Machine-learning estimates, not calculations

A nearest-neighbor pair of a Li interstitial and a K atom at an interstitial site in sapphire (Al2O3) was studied in estimated HSE06, where its binding energy with pair and constituents neutral equals 2.22 eV.